Within ML-r2SCAN+U, CsF6Fe3S6Se2 (P-3m1, #164) is found to have a predicted gap slope with log volume of 0.3 eV. B5CuO10Y (Ibam, #72) was studied in ML-DFT-r2SCAN, where its predicted gap slope with log volume equals 0.8 eV. Within ML-r2SCAN+U, Ni2V4O9 (Cc) is found to have a predicted gap slope with log volume of 1.8 eV. Within ML-r2SCAN+rVV10, BeIn2S2Se2 (R-3m, #166) is found to have a predicted gap slope with log volume of -1.3 eV.